Q: What does ML-r²SCAN give for MgY₃C₃(0 1 3) [Pmma]?
A: The E_ads(F) from r2SCAN is -3.4 eV.

Q: What does ML-RPBE give for Ni₃Se₈(10-11) [R-3]?
A: The E_ads of CO (RPBE) is -0.3 eV.

Task: estimate the ML-RPBE result for the (11-20) surface of PaFeAl [P-62m].
Answer: E_ads of CO (RPBE) -1.8 eV

Task: estimate the ML-RPBE result for RhNiTbAs₂(1 1 1) [P4/nmm].
Answer: E_ads(C) from RPBE 3.2 eV

Q: What does ML-RPBE give for Al₂Au₈Y(1 3 2) [C2/m]?
A: The E_ads of OH (RPBE) is -0.9 eV.

Q: What does an ML model of the study of adsorption in HSE06 (starting from r2SCAN's structures) give for the (11-20) surface of Ta5AlSn2 [P3112]?
A: The HSE06 adsorption energy of H is -1.3 eV.

Q: What does ML-RPBE give for Pt₃ScGe₂(1 1 -3) [C2/m]?
A: The E_ads of CO (RPBE) is -1.1 eV.

Q: What does ML-r²SCAN give for NdN₂Ag₂C(0 0 1) [P4/mmm]?
A: The E_ads(C) from r2SCAN is 3.6 eV.

Task: estimate the ML-r²SCAN result for Ti₄C(11-23) [R-3m].
Answer: E_ads(N) from r2SCAN -3.6 eV

Task: estimate the ML-RPBE result for the (0001) surface of Zr2GaRe3 [P63/mmc].
Answer: E_ads of CO (RPBE) -2.2 eV

Q: What does ML-RPBE give for the (1 0 0) face of PdSi (palladium monosilicide) [Pnma]?
A: The E_ads(N) from RPBE is 0.3 eV.

Q: What does an ML model of the study of adsorption in HSE06 (starting from r2SCAN+rVV10's structures) give for Rh₂Mg(1 1 0) [I4/mmm]?
A: The HSE06 adsorption energy of S is -2.4 eV.

Task: estimate the ML-BEEF-vdW, on RPBE's structures result for Al₁₈AuPtBa₅(0 0 1) [P-1].
Answer: adsorption energy ΔE_ads of OH calculated with the BEEF-vdW functional -1.5 eV

Task: estimate the ML-RPBE result for BiSn₁₁Pd₈Ni₄(1 0 0) [P1].
Answer: E_ads of CO (RPBE) -0.9 eV

Q: What does ML-r²SCAN give for Nd₃Li₄Ge₄(0 1 5) [Immm]?
A: The E_ads(S) from r2SCAN is -2.6 eV.

Task: estimate the ML model of the study of adsorption in HSE06 (starting from r2SCAN's structures) result for MnGeTe(0 1 0) [Pbca].
Answer: HSE06 adsorption energy of Cl -0.5 eV